Estimates from a network trained on simulations for known or invented materials

Calculations on a (30-2) slab of RuTa8Ti7B16 (#2) with ML-DFT-r2SCAN yield a work function of 4.43 eV.
Calculations on a GaAs/Al0.125Ga0.875As0.8125Sb0.1875 heterostructure, (001) orientation, at the in-plane lattice constant of In0.25Al0.75As with ML-HSE06+SOC (remark: this method failed a lab check) yield an electron barrier from the first layer into the second of 0.12 eV.
Calculations on Ba2SF2 (#139) with ML-r2SCAN and r2SCAN+rVV10 yield a static permittivity of 10.9.
With ML-DFT-r2SCAN, we obtain for CaY3Se4 (I4/mmm) a resistivity at 300 K of 32.7 μΩ cm.
Calculations on AlAs0.5625Sb0.4375/In0.3125Ga0.6875As on ZnSe(001) with ML-HSE06+SOC (remark: this method failed a lab check) yield a hole barrier from the first layer into the second of 0.03 eV.
With ML-r2SCAN+rVV10, we obtain for an orthorhombic Ti3B4(001)/orthorhombic YF3(010) junction (remark: this method failed a lab check) a work of separation of 0.82 J/m².
With ML-r2SCAN+U+rVV10, we obtain for KCrP2O7 (P4mm) a bulk modulus of 76 GPa.
Calculations on GaP0.375Sb0.625/In0.9375Ga0.0625As0.875P0.125 on GaAs(110) with ML-HSE06+SOC (remark: this method failed a lab check) yield a hole barrier from the first layer into the second of 0.30 eV.
With ML-DFT-r2SCAN, we obtain for Ta2Co in contact with Si(111) an interface energy of 0.13 J/m².
With ML-r2SCAN+rVV10 with HSE06 band edges, we obtain for the 1L-MoSSe (Se side down)/RuAl(110) interface (remark: this method failed a lab check) an electron barrier of 0.92 eV.
Calculations on TiAl(101)/CaO(001) with ML-r2SCAN+rVV10 with HSE06 band edges yield an electron barrier of 1.59 eV.
Calculations on the Zr_Lu defect in Lu2O3 (#12) with ML-DFT-r2SCAN (remark: further charges may be stable) yield a transition level above valence band (+1/0) of 4.79 eV.